Estimated by a model fitted to DFT

1. ferroelectric orthorhombic HfO2, complex of a Be substitutional on Hf and a Ti substitutional on Hf: ML-predicted HSE06 (remark: shallow levels aren't counted) charge-state transition level (0/2−) referenced to the VBM 1.46 eV